Estimates for ideal, clean interfaces

surrogate r²SCAN+rVV10 run on cubic ZnTe(110) with a tetragonal Pr2O2Te(103) overlayer finished: work of separation = 0.52 J/m²
surrogate r²SCAN+rVV10 run on tetragonal SnO2(101) with a cubic HoRh(111) overlayer (remark: this method failed a lab check: work of separation) finished: work of separation = 3.59 J/m²
surrogate r²SCAN+rVV10 run on cubic Cs2PbCl6(100) with a monoclinic TaSb2(20-1) overlayer (remark: this method failed a lab check: work of separation) finished: work of separation = 0.22 J/m²
surrogate r²SCAN+rVV10 run on P4/nmm CaHCl(001) on P-421m BaTe3(001) finished: work of separation = 0.22 J/m²
surrogate r²SCAN+rVV10 run on tetragonal Sn(100) with a cubic ScPt3(111) overlayer finished: work of separation = 2.54 J/m²
surrogate r²SCAN+rVV10 run on cubic Co3O4(100) with a hexagonal MnAs(10-10) overlayer (remark: this method failed a lab check: work of separation) finished: work of separation = 2.36 J/m²
surrogate r²SCAN+rVV10 run on tetragonal NbAs(001) with a hexagonal Zr(10-10) overlayer finished: work of separation = 4.32 J/m²
surrogate r²SCAN+rVV10 run on tetragonal Tb2O2Te(103) with a cubic NdHg(100) overlayer (remark: this method failed a lab check: work of separation) finished: work of separation = 1.64 J/m²
surrogate r²SCAN+rVV10 run on tetragonal PrOI(001) with a tetragonal Ba3In2O6(001) overlayer finished: work of separation = 0.27 J/m²
surrogate r²SCAN+rVV10 run on Re(0001) in contact with Li2O(110) (remark: this method failed a lab check: a work of adhesion's change between two substrates) finished: work of separation = 1.43 J/m²
surrogate r²SCAN+rVV10 run on Fm-3m Pd(110) on P63/m Nb3S4(10-10) finished: work of separation = 2.34 J/m²
surrogate r²SCAN+rVV10 run on cubic ZnSe(110) with a hexagonal MoC(10-10) overlayer (remark: this method failed a lab check: work of separation) finished: work of separation = 0.96 J/m²
surrogate r²SCAN+rVV10 run on tetragonal ZrS(001) with a cubic LaS(100) overlayer finished: work of separation = 0.94 J/m²
surrogate r²SCAN+rVV10 run on tetragonal Ta4N5(001) with a cubic LaBi(100) overlayer finished: work of separation = 1.6 J/m²
surrogate r²SCAN+rVV10 run on orthorhombic TiSi(110) with a cubic Nb3Pt(110) overlayer finished: work of separation = 4.74 J/m²
surrogate r²SCAN+rVV10 run on cubic MgAu(110) with a tetragonal Zr2Ni(211) overlayer finished: work of separation = 2.74 J/m²
surrogate r²SCAN+rVV10 run on orthorhombic SrCO3(100) with a tetragonal HfH2(101) overlayer (remark: this method failed a lab check: work of separation) finished: work of separation = 0.85 J/m²
surrogate r²SCAN+rVV10 run on tetragonal Ca4Sb2O(001) with a trigonal PtSe2(0001) overlayer (remark: this method failed a lab check: work of separation) finished: work of separation = 0.59 J/m²
surrogate r²SCAN+rVV10 run on cubic YB6(110) with a cubic Ag(110) overlayer finished: work of separation = 2.16 J/m²
surrogate r²SCAN+rVV10 run on F-43m BP(111)B on P63/mmc SrIn2P2(0001) finished: work of separation = 1.78 J/m²
surrogate r²SCAN+rVV10 run on P-3m1 Ag2F(10-10) on P21/m HfSe3(001) (remark: this method failed a lab check: work of separation) finished: work of separation = 0.72 J/m²
surrogate r²SCAN+rVV10 run on Im-3 IrAs3(110) on R-3c NdAlO3(11-20) finished: work of separation = 0.97 J/m²
surrogate r²SCAN+rVV10 run on orthorhombic BaMgF4(010) with a cubic TiPtGe(110) overlayer finished: work of separation = 1.15 J/m²
surrogate r²SCAN+rVV10 run on hexagonal MoN(11-20) with a hexagonal BaAg5(11-21) overlayer finished: work of separation = 2.13 J/m²